{"compound": "P₂O₃ (phosphorus trioxide)", "space_group": "P321, No. 150", "system": "(202̄1)-oriented surface", "method": "ML-r2SCAN+rVV10", "ionization energy [eV]": 6.14}
{"compound": "WB3As5", "space_group": "P63mc", "method": "ML-r2SCAN", "incompressibility [GPa]": 136}
{"compound": "glassy Sn₄₂S₄₁Te₉As₈", "method": "an ML model of a learned potential", "volumetric mass density [g/cm^3]": 4.68}
{"compound": "BiPS₃", "space_group": "P3̄1m, No. 162", "system": "substitutional arsenic on the sulfur site, in the growth that favours it most", "method": "ML-r2SCAN+rVV10 with HSE06 band edges", "remark": "further charges may be stable", "formation energy for E_F in the middle of the band gap [eV]": 0.91}
{"compound": "La₂Be₂O₅ (lanthanum beryllate)", "space_group": "C2/c, No. 15", "system": "(311̄)-oriented surface", "method": "ML-r2SCAN+rVV10", "ionization energy [eV]": 5.56}
{"compound": "film of I4/mmm NbGa₃(101) on P6₃/mmc MoTe₂(0001)", "method": "ML-r2SCAN+rVV10 with HSE06 band edges", "remark": "this method failed a lab check", "Schottky barrier Φ_n [eV]": 0.38}
{"compound": "Ag₄CdGe₂S₇", "space_group": "Cc, No. 9", "system": "hydrogen interstitial defect", "method": "an ML model of the study of a defect (r2SCAN, against HSE06's band edges, with one trapped carrier's self-interaction removed)", "remark": "further charges may be stable", "defect formation energy (DFE) with E_F at the center of the band gap, under defect-favoring growth conditions [eV]": 0.99}
{"compound": "C₁₃H₁₁NO₄", "space_group": "P1̄, No. 2", "method": "ML-r2SCAN+rVV10", "predicted band gap E_g [eV]": 2.42}